Estimates from a network trained on simulations for known or invented materials (not simulated directly):

- Ca2AuAg5 (space group Cmcm, #63): ML-r²SCAN absorption of a small sphere in water (700 to 1350 nm) 3.84 μm²/μm³
- NaTaTiTe (space group P21/m): ML-r²SCAN absorption of a small sphere in water (700 to 1350 nm) 5.89 μm²/μm³
- Ca5PtSn4 (space group P4/mmm, #123): ML-r²SCAN absorption of a small sphere in water (700 to 1350 nm) 3.87 μm²/μm³
- Cr2In3B2Ag3 (space group I4/mmm, #139): ML-r²SCAN absorption of a small sphere in water (700 to 1350 nm) 4.02 μm²/μm³
- GeCoRh2 (space group I4/mmm): ML-r²SCAN absorption of a small sphere in water (700 to 1350 nm) 4.73 μm²/μm³
- Ta2MoTe6 (space group C2/m, #12): ML-r²SCAN absorption of a small sphere in water (700 to 1350 nm) 4.63 μm²/μm³
- Y2Mo15Ag2 (space group R-3m, #166): ML-r²SCAN absorption of a small sphere in water (700 to 1350 nm) 3.27 μm²/μm³
- WFeP2 (space group P-3, #147): ML-r²SCAN absorption of a small sphere in water (700 to 1350 nm) 4.87 μm²/μm³
- Ca4Sc3Bi4Sb6 (space group C2/m, #12): ML-r2SCAN+rVV10 absorption of a small sphere in water (700 to 1350 nm) 4.73 μm²/μm³
- CaBi5 (space group Cmmm, #65): ML-r2SCAN+rVV10 absorption of a small sphere in water (700 to 1350 nm) 2.61 μm²/μm³
- Pd6AlMg2 (space group Amm2, #38): ML-r²SCAN absorption of a small sphere in water (700 to 1350 nm) 4.96 μm²/μm³
- Ca4Zn3Ag (space group Pmm2, #25): ML-r²SCAN absorption of a small sphere in water (700 to 1350 nm) 4.35 μm²/μm³
- Sc6ORh5 (space group Immm): ML-r²SCAN absorption of a small sphere in water (700 to 1350 nm) 6.28 μm²/μm³
- Hf4GaGe (space group I422): ML-r²SCAN absorption of a small sphere in water (700 to 1350 nm) 6.91 μm²/μm³
- NbV2C2 (space group R-3m): ML-r²SCAN absorption of a small sphere in water (700 to 1350 nm) 4.77 μm²/μm³
- Rh5As2 (space group P4/mmm, #123): ML-r2SCAN+rVV10 absorption of a small sphere in water (700 to 1350 nm) 4.32 μm²/μm³
- Zr4Nb4Mo3 (space group C2/m): ML-r²SCAN absorption of a small sphere in water (700 to 1350 nm) 3.83 μm²/μm³
- La2Cu4GeRh3 (space group P-4m2, #115): ML-r²SCAN absorption of a small sphere in water (700 to 1350 nm) 4.59 μm²/μm³
- Ba2Sr8AlZn (space group P4/mmm, #123): ML-r²SCAN absorption of a small sphere in water (700 to 1350 nm) 8.13 μm²/μm³
- YIn3Te4 (space group R-3m, #166): ML-r2SCAN+rVV10 absorption of a small sphere in water (700 to 1350 nm) 5.05 μm²/μm³
- NiAsPt3W (space group P21): ML-r²SCAN absorption of a small sphere in water (700 to 1350 nm) 3.65 μm²/μm³
- Li3Zn8Ga3FeNi2 (space group Pm, #6): ML-r²SCAN absorption of a small sphere in water (700 to 1350 nm) 4.09 μm²/μm³
- CsLa2Ag2Sn2 (space group P4mm, #99): ML-r²SCAN absorption of a small sphere in water (700 to 1350 nm) 5.34 μm²/μm³
- Mn4Co2Cu24Ni6Au5 (space group P-6m2, #187): ML-r²SCAN absorption of a small sphere in water (700 to 1350 nm) 4.19 μm²/μm³